Estimates for ideal, clean interfaces

Cs2PtC2(11-20)/rhombohedral Al2O3(01-12) / surrogate r2SCAN+rVV10 / work of separation 0.83 J m⁻²
C2/m TaSb2(10-1) on Fdd2 Ba3P4(010) / surrogate r2SCAN+rVV10 (remark: this method failed a lab check: work of separation) / work of separation 0.88 J m⁻²
Mo3B2(100)/Mo2C(111) / surrogate r2SCAN+rVV10 / work of separation 5.18 J m⁻²
Pmmn Cu3Sn(001) on Pm-3m K3OI(100) / surrogate r2SCAN+rVV10 (remark: this method failed a lab check: work of separation) / work of separation 1.09 J m⁻²
MgI2(0001)/AlF3(01-12) / surrogate r2SCAN+rVV10 / work of separation 0.18 J m⁻²
PtTe(0001)/OsSb2(101) / surrogate r2SCAN+rVV10 (remark: this method failed a lab check: work of separation) / work of separation 1.1 J m⁻²
TiGe2(010)/Ag(100) / surrogate r2SCAN+rVV10 / work of separation 1.76 J m⁻²
ErMg(110)/YPt2(111) / surrogate r2SCAN+rVV10 / work of separation 3.43 J m⁻²
CoSn(0001)/ZnTiO3(0001) / surrogate r2SCAN+rVV10 (remark: this method failed a lab check: work of separation) / work of separation 1.24 J m⁻²
TiAlN2(110) [rock salt (100)]/KYS2(0001) / surrogate r2SCAN+rVV10 (remark: this method failed a lab check: work of separation) / work of separation 0.11 J m⁻²
Fm-3m YB12(111) on P42/mnm IrO2(101) / surrogate r2SCAN+rVV10 / work of separation 4.09 J m⁻²
VIr3(110)/LiGa(110) / surrogate r2SCAN+rVV10 / work of separation 3.81 J m⁻²
Ta-terminated tungsten carbide-structured TaN(10−11)/Al(001) interface / surrogate r2SCAN+rVV10 (remark: this method has passed no lab check, and failed one on pairs that react) / work of separation 3.54 J m⁻²
Cu2O(110)/Sr3SiO(100) / surrogate r2SCAN+rVV10 / work of separation 2.46 J m⁻²
Ca4P2O(001)/TiO2(100) [P42/mnm] / surrogate r2SCAN+rVV10 / work of separation 0.97 J m⁻²
Pm-3m MgPd(100) on P-4m2 AlInP2(112) [zincblende (110)] / surrogate r2SCAN+rVV10 (remark: this method failed a lab check: work of separation) / work of separation 2.3 J m⁻²
Fm-3m La(111) on Pa-3 ZnSe2(100) / surrogate r2SCAN+rVV10 (remark: this method failed a lab check: work of separation) / work of separation 4.06 J m⁻²
δ-NbN(100)/PdHg(101) / surrogate r2SCAN+rVV10 / work of separation 1.71 J m⁻²
P-3m1 Nd2O3(0001) on P-3m1 Cs2PtC2(10-10) / surrogate r2SCAN+rVV10 / work of separation 0.24 J m⁻²
NbPd3(001)/RbLaO2(10-14) / surrogate r2SCAN+rVV10 (remark: this method failed a lab check: work of separation) / work of separation 1.8 J m⁻²
P42/mnm RuO2(100) on P6/mmm YB2(11-20) / surrogate r2SCAN+rVV10 / work of separation 5.2 J m⁻²
ZnAl2Te4(100)/SiSe2(110) / surrogate r2SCAN+rVV10 / work of separation 0.18 J m⁻²
NiTe2(0001)/CdCl2(0001) / surrogate r2SCAN+rVV10 (remark: this method failed a lab check: work of separation) / work of separation 0.27 J m⁻²
LaMg3(110)/Na2PtO2(011) / surrogate r2SCAN+rVV10 (remark: this method failed a lab check: work of separation) / work of separation 1.01 J m⁻²